Rough figures, taken from calculations and perturbed at random.

Applied to an interstitial fluorine atom at the interface of In0.5Ga0.5As grown on (001)-oriented InP (1.43×10¹⁴ per cm²), approximate HSE06 hybrid DFT gives the ΔE_seg (InP bulk → interface) as about -0.18 eV.
We consider a pair made of substitutional Sc on the Al site and a vacancy on the Al sublattice in wurtzite AlN (remark: Sc_Al–v_Al can rearrange into a lower defect), for which the approximate PBE0 acceptor level (0/−) above E_v is 2.77 eV.
Note on a pair made of substitutional B on the Al site and a vacancy on the N sublattice in wurtzite AlN (remark: B_Al–v_N can rearrange into a lower defect): donor level (+/0) above E_v with approximate HSE06 hybrid DFT is about 4.35 eV.
What does approximate HSE06 hybrid DFT give for the E(impurity at interface) − E(impurity in bulk Si) of Tl in place of Ge or Si at the interface of Si0.75Ge0.25 on Si(110) (1.19×10¹⁴ per cm²) (remark: the alloy is an ordered stand-in)? about -0.16 eV.
Approximate r2SCAN meta-GGA Q (diffusion) for Nb-vacancy-assisted migration of Nb-site Mo in Nb (#229, bcc): about 3.85 eV.
Evaluating the n-SBH for a V3Sb contact to Ge(110) (remark: this method failed its lab check) with approximate r²SCAN with HSE06 band edges gives 0.9 eV.
For the VBO (bottom layer − the top layer) for a vertical WS2/Sb2Te3 heterostructure of monolayers (remark: this method failed a lab check: barrier for holes), the approximate r²SCAN+rVV10 with HSE06 band edges value is about 0.4 eV.
In the approximate HSE06 hybrid DFT description of P on Si's site next to interstitial Si in diamond cubic Si (Fd-3m) (remark: P_Si–Si_i(+1) has rearranged away from the named sites), the pairing energy (energy released on pairing) for Fermi level at the valence band maximum is -0.37 eV.
Within approximate HSE06 hybrid DFT, the ΔE_m for migration in the (0 0 1) plane for B_{i} diffusion in SiC (#186, 4H, 3+ charge state) comes to about 1.68 eV.
Modelling largely disordered AlSr in contact with Al2O3 (remark: a learned potential made the glass) with approximate r2SCAN meta-GGA, one finds that the unrelaxed interfacial separation energy per unit area is about 2.37 J/m^2.
[approximate HSE06 hybrid DFT] The ΔE_m for migration in the (0 0 1) plane for Si migration by the interstitial mechanism in AlN (P63mc, wurtzite, charge 0) is about 0.55 eV.
The approximate HSE06 hybrid DFT number for the pairing energy (energy released on pairing) for neutral pair from neutral constituents of Sr on Zr's site next to interstitial H in monoclinic ZrO2 (P21/c) (remark: the host may rearrange around Sr_Zr(0)) is 4.07 eV.
